A fitted model's guesses (not first-principles results).

Task: estimate the ML-r²SCAN result for Sc32Mo2Pt9 in P4/mmm, No. 123.
Answer: magnetic moment 0.02 μB/atom

Task: estimate the ML-r²SCAN+rVV10 shifted to the HSE06 gap result for YTl2FeHgS7 in P-1, No. 2.
Answer: ideal solar conversion efficiency of a 0.5 micron thick PV cell without phonon-assisted absorption 21 %

Task: estimate the ML-DD-r²SCANH with spin-orbit coupling result for cubic Pb2Sb2O7.
Answer: DD-r2SCANH minimum direct gap minus fundamental gap 0.23 eV

Q: What does ML-r²SCAN give for YZr4Rh5 in P4/mmm, No. 123?
A: The reflectivity (650 nm) is 50 %.

Q: What does ML-r²SCAN give for amorphous Cu48Ni37Hf15 (remark: a learned potential made the glass)?
A: The mean bond length ⟨d⟩ is 2.60 angstrom.

Q: What does ML-HSE06 give for RbCl2 in Pnna, No. 52?
A: The optical polarizability is 9 Å³ per formula unit.

Q: What does ML-r²SCAN give for the neutral O vacancy in Ca2FeInO6 in P21/c, No. 14?
A: The ΔM_tot per vacancy is 1.69 μB.

Task: estimate the ML-r²SCAN+rVV10 result for Tl(0001) on AlPO4(10−12) (berlinite structure) (remark: this method failed a lab check).
Answer: work of adhesion Wad (at most 2γ_metal) 0.27 J m⁻²

Task: estimate the ML-r²SCAN result for Y2Mg2O5 in P-1, No. 2.
Answer: r2SCAN Eg w/o SOC 4.5 eV

Task: estimate the ML-r²SCAN result for YMgCo2Ge2 in P-3m1, No. 164.
Answer: optical absorption per unit volume of a small spherical particle in water between 400 and 700 nm 20 μm²/μm³

Q: What does ML-r²SCAN give for C4H6N2O4 in P-1, No. 2?
A: The splitting of the top two valence bands is 0.03 eV.

Q: What does ML-r²SCAN give for ReB in Pmma, No. 51?
A: The reflectivity (450 nm) is 49 %.